Estimates, from a fitted model

compound | ML-estimated highest phonon frequency [THz]
Mo2Ru3In2: 8.1
Cu1.95Zn1.1Sn0.96Se3.98S0.02: 7.6
Ti2Nb0.03Li0.97: 10
Mn0.81Fe0.19CO3: 44
Cs2PtC6O6: 67
NiH8C2S2N4Br2: 100
K3B2F9: 31
Ni(HS)2 (P-3m1): 71
Co0.817Fe0.043O: 18
TiFeBi0.93Sm0.07PbO6: 21
Co28H18N2O2: 36
Cu7O4: 19
F6MnTi: 19
NdAsS4: 13
Ti(WO4)2: 31
Lu0.9Sc0.1AsO4: 27
Sr0.98Ba0.02HBr (P4/nmm): 24
In2PbSe4: 5.8
InGa2As3: 7.8
NdH7S2O11: 91
Ce3Ti4: 7.5
CrMoAsO7: 31
LiCuC2: 59
As5V8C3: 19